Estimates, from a fitted model

For each compound: ML-estimated elastic constant C44 [GPa]; ML-estimated compression modulus [GPa]; ML-estimated formation enthalpy [eV/atom]; ML-estimated atomic volume [Å³]; ML-estimated highest phonon frequency ω_max [cm^-1]
ZrCo3 71, 170, -0.29, 13.20, 263
Fe0.32Ni0.68 110, 180, -0.08, 11.31, 284
Ni0.2Cu0.8 79, 150, 0.00, 11.55, 265
Mn2.43Yb0.3525Fe0.1175Ca0.12Al1.98Si3O12 100, 180, -3.0, 9.94, 1020
Fe2.925Ca0.081Mg0.069Al1.178Sc0.722Si3O12 71, 170, -2.8, 10.40, 1021
hexagonal Zr0.45Ti0.55 (P6/mmm, no. 191) 41, 100, -0.06, 20.0, 219
TiCu2 48, 130, -0.11, 13.34, 275
CaTlF3 22, 49, -3.2, 17.35, 403
LaHf2Ga3Co5 61, 130, -0.49, 15.72, 298
Mn4Be3Si3SeO12 55, 130, -2.7, 12.24, 1045
GaO 34, 100, -2.0, 14.67, 635
Fm-3m MgGdPd2 32, 90, -0.77, 19.16, 229
I4/mmm La1.96Sr0.04CuO4 59, 140, -3.0, 13.87, 555
CrGe2 80, 120, -0.04, 14.39, 268
FeAg 64, 110, 0.25, 14.88, 226
Mn1.215Cu1.215Fe0.47Ca0.12Al1.98Si3O12 80, 170, -2.8, 10.08, 1004
Cd2Ge 26, 59, 0.01, 22.7, 144
Ge(WO4)2 39, 66, -2.1, 14.50, 1068
B2CF2 9, 21, -1.7, 11.69, 1696
Ti0.38V0.62 34, 130, -0.03, 15.27, 296
Pd0.78Rh0.22 90, 200, 0.03, 14.52, 212
Mg6Zr6Al8Si3C12 120, 140, -0.53, 13.13, 683
Gd0.99Sm0.01 21, 38, -0.07, 33.3, 115
CaIF 13, 24, -3.0, 25.0, 343